Surrogate-model predictions

According to surrogate r²SCAN+rVV10, α-Al(100) on a hexagonal La(0001) substrate has a work of separation of 2.25 J/m^2.

At the surrogate r²SCAN+rVV10 level, tetragonal FePt(100) on a tetragonal Ni3P(110) substrate shows a work of separation of 3.34 J/m^2.

At the surrogate r²SCAN+rVV10 level, tetragonal WSi2(110) on a chalcopyrite CuBS2(101) substrate (remark: this method failed a lab check: work of separation) shows a work of separation of 1.8 J/m^2.

According to surrogate r²SCAN+rVV10, P4/nmm TaMoN(001) on I-42d CdGeAs2(101) (remark: this method failed a lab check: work of separation) has a work of separation of 0.64 J/m^2.

According to surrogate r²SCAN+rVV10, rhombohedral As(0001) on an α-Al(111) substrate has a work of separation of 0.63 J/m^2.

At the surrogate r²SCAN+rVV10 level, Fd-3m PrMg2(100) on Pm-3m CsBr(110) (remark: this method failed a lab check: work of separation) shows a work of separation of 0.51 J/m^2.

According to surrogate r²SCAN+rVV10, trigonal PtSe2(0001) on an antifluorite K2Te(111) substrate (remark: this method failed a lab check: work of separation) has a work of separation of 0.27 J/m^2.

At the surrogate r²SCAN+rVV10 level, the Ta2O5(111)/Zr(0001) interface (remark: this method failed a lab check: a work of adhesion's change between two substrates) shows a work of separation of 2.64 J/m^2.

At the surrogate r²SCAN+rVV10 level, P6/mmm LaGa2(10-12) on P63/mcm Mn5Ge3(10-10) shows a work of separation of 2.08 J/m^2.

According to surrogate r²SCAN+rVV10, C2/m Ga2O3(100) on R-3m SrCN2(01-12) has a work of separation of 0.96 J/m^2.

According to surrogate r²SCAN+rVV10, P-3m1 Ta2C(01-11) on P63/mmc Er(10-10) has a work of separation of 3.09 J/m^2.

According to surrogate r²SCAN+rVV10, rhombohedral AlF3(0001) on a rhombohedral KLaTe2(01-12) substrate has a work of separation of 1.04 J/m^2.

According to surrogate r²SCAN+rVV10, orthorhombic Ru2Si(001) on a tetragonal Ca3BN3(110) substrate (remark: this method failed a lab check: work of separation) has a work of separation of 1.88 J/m^2.

At the surrogate r²SCAN+rVV10 level, Fm-3m CoSi2(110) on C2/c Ta6S(100) shows a work of separation of 3.87 J/m^2.

According to surrogate r²SCAN+rVV10, L12 ThRh3(110) on an orthorhombic Ca2SnO4(010) substrate (remark: this method failed a lab check: work of separation) has a work of separation of 2.97 J/m^2.

At the surrogate r²SCAN+rVV10 level, Fm-3m Au(100) on Pm-3m TbHg(110) shows a work of separation of 2.75 J/m^2.